Estimated by a model fitted to DFT

[surrogate r2SCAN+rVV10] tetragonal ZrSiS(001) deposited on tetragonal K2PtCl4(201) (remark: this method failed a lab check: work of separation): interface separation energy = 0.3 J m-2
[surrogate r2SCAN+rVV10] antifluorite Mg2Si(110) deposited on chalcopyrite CuInTe2(110): interface separation energy = 1.4 J m-2
[surrogate r2SCAN+rVV10] V(110) in contact with Sr-terminated SrSnO3(010) (remark: this method failed a lab check: a work of adhesion's change between two substrates): work of interfacial separation per unit area = 1.6 J m-2
[surrogate r2SCAN+rVV10] hexagonal NiSb(10-11) deposited on SiC(100) [F-43m] (remark: this method failed a lab check: work of separation): interface separation energy = 3.7 J m-2